Machine-learning estimates, not calculations

a La2BiO2(101)/ZrN(100) stack was studied in ML-r²SCAN+rVV10, where its work of interfacial separation equals 1.28 J m⁻². a ZrPtGe(001)/Ru(10-10) stack was studied in ML-r²SCAN+rVV10, where its work of interfacial separation equals 4.13 J m⁻². a V2C(010)/RbHoS2(0001) stack was studied in ML-r²SCAN+rVV10 (remark: this method failed a lab check: work of separation), where its work of interfacial separation equals 0.35 J m⁻². a MoSi2(110)/Zn(10-10) stack was studied in ML-r²SCAN+rVV10, where its work of interfacial separation equals 2.5 J m⁻². Pnma BaCu2Se2(001) on F-43m TaRuSb(110) was studied in ML-r²SCAN+rVV10, where its work of interfacial separation equals 2.29 J m⁻². a MoB2(10-14)/BaAgP(11-20) stack was studied in ML-r²SCAN+rVV10 (remark: this method failed a lab check: work of separation), where its work of interfacial separation equals 2.18 J m⁻². Ir(001) on SiC(10−10) (4H structure) was studied in ML-r²SCAN+rVV10 (remark: this method failed its lab check), where its work of separation (WoS) equals 4 J m⁻². a NdTe(100)/Ta2GaC(0001) stack was studied in ML-r²SCAN+rVV10, where its work of interfacial separation equals 2.16 J m⁻².